At the ML-r2SCAN+rVV10 and r2SCAN level, Tl3NbS4 (space group I-43m) shows a largest ωLO among the polar modes of 435 1/cm.
According to ML-HSE06 hybrid DFT, AcAsO4 (space group P21/c) has a reflectance in the transparent region below the gap of 0.083.
At the ML-r2SCAN meta-GGA level, SrMgIn2 (space group Cmcm) shows a reflectance dip wavelength of 551 nm.
At the ML-r2SCAN meta-GGA level, AcLaGa3CuTe3Se3 (space group Pnma) shows an electron effective mass me* along the c direction of 0.64 m_e.
At the ML-r2SCAN meta-GGA level, Cu6Ag (space group Immm) shows an ε1 at 633 nm of -10.1.
According to ML-r2SCAN meta-GGA, NiIr2 (space group C2/m) has a Fermi-level density of states of 1.10 per eV per atom.
At the ML-r2SCAN+rVV10 level, Rb3Si7Se26 (space group Cc) (300 K) shows a phonon thermal conductivity of 0.37 W/mK.
At the ML-r2SCAN+rVV10 with HSE06 band edges level, I41/amd BaCu2O2(001) on Pmc21 ScAlN2(010) [wurtzite (10-10)] shows a CBO (film − the substrate) of -1.84 eV.